Estimates for ideal, clean interfaces

hexagonal ZrB2(10-11) on cubic Laves phase LuIr2(111) / ML-predicted r²SCAN+rVV10 / work of separation per unit area: 4.37 J m⁻²